{"compound": "Bi(0001) on Sr-ended SrZrO3(010) (orthorhombic perovskite structure)", "method": "ML-r²SCAN+rVV10 with HSE06 band edges", "electron barrier [eV]": 3.04}
{"compound": "rhombohedral perovskite-structured LaAlO3 (10−10) covered by Zn (0001)", "method": "ML-r²SCAN+rVV10 with HSE06 band edges", "electron barrier [eV]": 1.53}